Rough figures, taken from calculations and perturbed at random

approximate HSE06 predicts that Si on Hf's site next to interstitial O in baddeleyite-type HfO2 (remark: some electrons of Si_Hf–O_i(-4) may be the host's own; Si_Hf–O_i(-4) may not be converged) has an energy of the -2/-4 transition above the valence band top of 5.52 eV.

approximate r2SCAN predicts that migration of interstitial molybdenum in HfSiO4 (I41/amd) (zircon-type, charge +2, unpaired electrons: 2) has a kinetic barrier to long-range diffusion (along [0 0 1]) of 0.99 eV.